Machine-learning estimates, not calculations

Compound	Theory	Remark	Interfacial cleavage energy [J/m^2]
film of AgMg(110) on FeB-structured ZrSi(210)	ML-predicted r²SCAN+rVV10	this method has passed no lab check, and failed one on pairs that react	2.1